Learned estimates of DFT results for real and hypothetical materials

MgF₂ (100) with a Sb (0001) overlayer; ML-r²SCAN+rVV10 (remark: this method failed a lab check); separation work 0.19 J m-2
Cr(110) on Sr-ended SrZrO3(101) (orthorhombic perovskite structure); ML-r²SCAN+rVV10 (remark: this method failed a lab check); separation work 1.30 J m-2
BaO (110) with an Ir (001) overlayer; ML-r²SCAN+rVV10 (remark: this method failed a lab check); separation work 1.81 J m-2
TiAl(101) on TiO2-ended BaTiO3(001) (cubic perovskite structure); ML-r²SCAN+rVV10 (remark: this method failed a lab check); separation work 2.34 J m-2
MoN (10−11) with a CoAl (110) overlayer; ML-r²SCAN+rVV10 (remark: this method failed a lab check); separation work 3.45 J m-2
Hf(0001) on WO3(001) (monoclinic tungsten trioxide structure); ML-r²SCAN+rVV10 (remark: this method failed a lab check); separation work 3.58 J m-2
MoSi₂ (110) with a Fe (110) overlayer; ML-r²SCAN+rVV10 (remark: this method failed a lab check); separation work 4.47 J m-2
MgF₂ (110) with an Au (001) overlayer; ML-r²SCAN+rVV10 (remark: this method failed a lab check); separation work 0.49 J m-2
Ca-terminated CaZrO₃ (010) with a Ni (001) overlayer; ML-r²SCAN+rVV10 (remark: this method failed a lab check); separation work 1.52 J m-2
Cd(0001) on TaN-ended TaN(0001) (ε-TaN structure); ML-r²SCAN+rVV10 (remark: this method failed a lab check); separation work 1.23 J m-2
N-terminated MoN (11−20) with a Na (110) overlayer; ML-r²SCAN+rVV10 (remark: this method failed a lab check); separation work 1.15 J m-2
Na(110) on Sn-ended Zr2SnC(0001) (211 MAX structure); ML-r²SCAN+rVV10 (remark: this method failed a lab check); separation work 1.36 J m-2
TiN(001) on BaF2(110) (fluorite structure); ML-r²SCAN+rVV10 (remark: this method failed a lab check); separation work 0.59 J m-2
Al3Sc(111) on TaSi2(11−21) (C40 structure); ML-r²SCAN+rVV10 (remark: this method failed a lab check); separation work 2.80 J m-2
Sn(100) on Pt2Si(100) (ThH2 structure); ML-r²SCAN+rVV10 (remark: this method failed a lab check); separation work 2.05 J m-2
Rh(001) on W2C(101) (ζ-Fe2N structure); ML-r²SCAN+rVV10 (remark: this method failed a lab check); separation work 4.94 J m-2
N-terminated Ti₃AlN (001) with a Cu₃Au (111) overlayer; ML-r²SCAN+rVV10 (remark: this method failed a lab check); separation work 2.68 J m-2
Mo-terminated MoB₂ (0001) with a Co (0001) overlayer; ML-r²SCAN+rVV10 (remark: this method failed a lab check); separation work 4.99 J m-2
YVO₄ (100) with a W (110) overlayer; ML-r²SCAN+rVV10 (remark: this method failed a lab check); separation work 1.44 J m-2
Sn(100) on Si-ended CoSi(111) (FeSi structure); ML-r²SCAN+rVV10 (remark: this method failed a lab check); separation work 1.97 J m-2
Hf-terminated HfB₂ (0001) with a CuZn (110) overlayer; ML-r²SCAN+rVV10 (remark: this method failed a lab check); separation work 4.03 J m-2
MoSi₂ (001) with an Al (111) overlayer; ML-r²SCAN+rVV10 (remark: this method failed a lab check); separation work 2.42 J m-2
ScPO₄ (100) with a Rh (111) overlayer; ML-r²SCAN+rVV10 (remark: this method failed a lab check); separation work 0.84 J m-2
NbSi₂ (0001) with a V (110) overlayer; ML-r²SCAN+rVV10 (remark: this method failed a lab check); separation work 5.09 J m-2
RuO₂ (100) with a Ru (0001) overlayer; ML-r²SCAN+rVV10 (remark: this method failed a lab check); separation work 2.89 J m-2
CaCO₃ (10−14) with a Tl (0001) overlayer; ML-r²SCAN+rVV10 (remark: this method failed a lab check); separation work 0.35 J m-2
Y(0001) on AlF3(01−12) (rhombohedral trifluoride structure); ML-r²SCAN+rVV10 (remark: this method failed a lab check); separation work 1.48 J m-2
NbC (001) with a Pt (001) overlayer; ML-r²SCAN+rVV10 (remark: this method failed a lab check); separation work 3.49 J m-2
Ti-terminated Ti₂AlC (0001) with a Cu (001) overlayer; ML-r²SCAN+rVV10 (remark: this method failed a lab check); separation work 4.32 J m-2
SrHfO₃ (001) with a CuZn (110) overlayer; ML-r²SCAN+rVV10 (remark: this method failed a lab check); separation work 1.12 J m-2
Ti-terminated Ti₅Si₃ (10−11) with a Re (0001) overlayer; ML-r²SCAN+rVV10 (remark: this method failed a lab check); separation work 4.38 J m-2
CoAl(110) on Zr-ended ZrB2(0001) (aluminium diboride structure); ML-r²SCAN+rVV10 (remark: this method failed a lab check); separation work 4.47 J m-2